Estimates for ideal, clean interfaces

Crystal  Theory  Remark  Work of separation [J/m²]
film of Pd13Te3(100) [Fd-3m] on carbon(0001) [P63/mmc]  estimated r²SCAN+rVV10  -  0.6
lithium(110)/indium oxide (110) (bixbyite structure) stack  estimated r²SCAN+rVV10  this method failed a lab check: a work of adhesion's change between two substrates  2.7
film of RbLuS2(0001) [R-3m] on RbHoS2(11-20) [R-3m]  estimated r²SCAN+rVV10  -  0.3
film of rhenium(0001) [P63/mmc] on Ba2NF(10-14) [R-3m]  estimated r²SCAN+rVV10  this method failed a lab check: work of separation  1.4
film of terbium(10-11) [P63/mmc] on pentatitanium trisilicide (0001) [P63/mcm]  estimated r²SCAN+rVV10  -  2.9
film of Mg3Nb6O11(01-12) [P-3m1] on cadmium selenide (110) [F-43m]  estimated r²SCAN+rVV10  -  1.1
film of zinc tin arsenide (110) [I-42d] on ScAlN2(110) [Pmc21] [wurtzite (10-10)]  estimated r²SCAN+rVV10  -  1.1
film of copper(100) [Fm-3m] on Hf3Ge2(110) [P4/mbm]  estimated r²SCAN+rVV10  -  3.6